| crystal | space group | theory | distance to the next valence band of its spin [eV] |
|---|---|---|---|
| ReH4RuCl2 | P1 | ML-r2SCAN+rVV10 | 0.075 |
| BaMg3Zn14MoO21 | P21/c | ML-r2SCAN | 0.008 |
| CrPSe3Te | P1 | ML-r2SCAN+rVV10 | 0.121 |
| Ba2Cu2F11La | P3_2 | ML-r2SCAN | 0.001 |
| Br5CsIn2Mn | I4/mcm | ML-r2SCAN+U+rVV10 | 0.039 |
| O7OsP2Pb | C2 | ML-r2SCAN | 0.312 |
| CaCrLaO6Sn | Pc | ML-r2SCAN+U | 0.002 |
| Fr2IrK2O4 | P2_1/c | ML-r2SCAN | 0.003 |
| Li3Ag2USe6 | C2/m | ML-r2SCAN | 0.106 |
| Ca2O6RhRu | P2_1 | ML-r2SCAN | 0.008 |
| KV6Cr4GeO19 | Aea2 | ML-r2SCAN+U | 0.025 |
| Ce3K4Se8U | R-3m | ML-r2SCAN+rVV10 | 0.000 |
| Co2CrF4 | P2_1/c | ML-r2SCAN+U | 0.020 |
| Cl4Na2Ni | I4/mmm | ML-r2SCAN+U+rVV10 | 0.050 |
| Sr2LuCrO6 | P21/c | ML-r2SCAN | 0.001 |
| Cl6CrHgK | P-31c | ML-r2SCAN+U | 0.000 |
| CrO6STl | P312 | ML-r2SCAN | 0.046 |
| AlSe2Te6V4 | Imm2 | ML-r2SCAN+rVV10 | 0.039 |
| F4MnNa2 | Pbam | ML-r2SCAN+U | 0.007 |
| F8MoRb3 | P2_1 | ML-r2SCAN+U | 0.003 |
| Fe5O28P8 | P-1 | ML-r2SCAN+U | 0.025 |
| Ba8O24VZr7 | I4/mmm | ML-r2SCAN | 0.964 |
| Br6CeIn2Na | Fm-3m | ML-r2SCAN+rVV10 | 0.513 |
| CaMnO6SrW | F-43m | ML-r2SCAN+U | 0.008 |